Estimates, from a fitted model

For each compound: ML-estimated energy of formation [eV/atom]; ML-estimated atomic volume Ω [Å^3]
UIr4 -0.50, 16.49
UCl2O4 -1.97, 19.34
CaU 0.09, 32.3
Np2S5 -1.55, 20.9
H3Np -0.48, 10.16
Cs9UAs5 -0.67, 40.9
ThGeS4 (space group I4_1/amd, No. 141) -1.37, 24.4
Th3As -0.74, 28.9